{"compound": "Si0.9375Ge0.0625/sulfur heterostructure grown on Si0.90625Sn0.09375(001)", "method": "ML-HSE06+SOC", "predicted energy gap of Si0.9375Ge0.0625 [eV]": 0.77}
{"compound": "In0.625Ga0.375As/In0.25Al0.75As0.5625Sb0.4375 on In0.75Ga0.25As(001)", "method": "ML-HSE06+SOC", "predicted energy gap of In0.625Ga0.375As [eV]": 0.431}